A fitted model's guesses (not calculations):

ML-DFT-r2SCAN gives WSi2N4 in P63/mmc a compression modulus of 115 GPa.
ML-DFT-r2SCAN gives orthorhombic YCoGa in Pnma, No. 62 a compression modulus of 85 GPa.
ML-r²SCAN+D4 predicts that rhombohedral Ti$_{2}$Sn$_{2}$Te$_{3}$ in R$\bar{3}$m, No. 166 has a compression modulus of 42.9 GPa.
ML-r²SCAN+rVV10 predicts that tetragonal Ga$_{4}$CrSe$_{3}$ in I4/mmm, No. 139 has a compression modulus of 65 GPa.
ML-DFT-r2SCAN predicts that tetragonal ZrScGaW in P4/mmm, No. 123 has a compression modulus of 123 GPa.
ML-r²SCAN+rVV10 gives cubic Zn$_{4}$Cd$_{4}$PoTe$_{7}$ in F$\bar{4}$3m, No. 216 a compression modulus of 45.6 GPa.
ML-DFT-r2SCAN gives orthorhombic Mn$_{4}$ZnCuPt$_{18}$ in Fmm2, No. 42 a compression modulus of 228 GPa.
ML-DFT-r2SCAN gives monoclinic Ca$_{8}$Rh$_{2}$Ag in Cm, No. 8 a compression modulus of 28.4 GPa.